## Ga2S4Sb [P4/nnc, No. 126]
ML-r2SCAN+rVV10 results
isotropic average of the lattice thermal conductivity tensor at room temperature without isotopic disorder (phonon Boltzmann equation, r2SCAN meta-GGA): 4.3 W/(m·K)

## O3SbSc [Pbcm, No. 57], temp. 300 K
ML-DFT (r2SCAN) results
k_L (no isotope scattering): 4.5 W/(m·K)

## Th3P4 [I-43d], at 300 K
ML-r2SCAN+rVV10 results
k_L (no isotope scattering): 5.1 W/(m·K)

## Cl6MoNa3 [P-31c, No. 163], temp. 300 K
ML-r2SCAN+U+rVV10 results
k_L (no isotope scattering): 0.97 W/(m·K)